Task: estimate the ML-r²SCAN result for amorphous Zr69W31 oxynitride with 50% N (remark: a learned potential made the glass).
Answer: static dielectric constant ε_0 26